Estimates, from a fitted model

Columns: ML-estimated energy of formation [eV/atom]; ML-estimated atomic volume Ω [Å³]; ML-estimated thermal expansion coefficient [10⁻⁶ K⁻¹]; ML-estimated Debye temperature [kelvins]; ML-estimated bulk modulus K [GPa]
Pb-Ga compound Pb2Ga (#140), -0.01 26 23 130 44
Ba4Nb2Br3N7, -1.37 22 19 230 49
MgCu3H2S3O14, -1.51 10.8 11 450 60
CsPO3, -2.58 18.8 28 230 24
Ge5Ru4, -0.32 14.7 10 400 180
YbIO, -2.75 23 17 190 40
Rb3CeF6, -3.49 22 23 220 30
Rb2SeI6, -0.72 41 43 110 14
HfAl2.62Zn0.38 (Pm-3m), -0.42 17.0 13 430 110
PtAs2O6, -1.17 10.5 6.9 480 170
In-Cu compound InCu5, -0.03 13.3 17 290 120
calcium ruthenium oxide Ca4Ru3O10, -2.23 11.6 10 470 180
europium molybdenum oxide Eu2MoO4, -2.87 13.9 10 400 140
MnC4O4F6, -1.66 13.2 21 260 18
Sr8La3Zr2N11, -1.27 19.0 11 340 80
Cd3AsS4Br, -0.61 24 14 210 35
Cs2Sr3Be3HF13, -3.57 15.2 23 290 38
NaH2ClO2, -1.02 13.2 36 300 21
Au-Bi compound AuBi2, -0.02 27 16 140 72
dysprosium europium oxide DyEu3O6 (#148), -3.58 15.6 8 350 130
ZrNaGaH2Se5, -0.88 23 17 190 23
Si0.86Ti0.14O2, -3.11 13.4 4.9 580 65
CeSc5Se2O7, -3.51 14.3 9 460 140
strontium bromide iodide, -2.24 35 30 160 25
La6CuGe2S14, -1.83 23 10 290 62
POF (Cc), -2.20 17.1 30 210 9
GaRuI3Cl3, -0.70 32 24 130 13
NdSeF, -3.16 19.5 13 310 90
Mg-Ir compound Mg2Ir, -0.36 17.2 13 310 90
Co-Ni-Ca compound Co2NiCa, -0.08 15.4 14 310 100
Cs3AlVI3O10, -1.71 20 23 210 31
BiIS0.13Se0.87, -0.36 32 22 130 23